Output of a DFT surrogate for known or invented materials

Hf$_4$Sc$_5$Nb$_2$Ga$_2$N$_9$ (C2/c, no. 15) by ML-r²SCAN => compression modulus 208 GPa
AlAs–In$_{0.5}$Ga$_{0.5}$As$_{0.3125}$P$_{0.6875}$ heterointerface on Ge$_{0.875}$Sn$_{0.125}$(110) by ML-HSE06+SOC (remark: this method failed a lab check) => conduction band discontinuity ΔE$_c$ (positive if higher in In$_{0.5}$Ga$_{0.5}$As$_{0.3125}$P$_{0.6875}$) -0.32 eV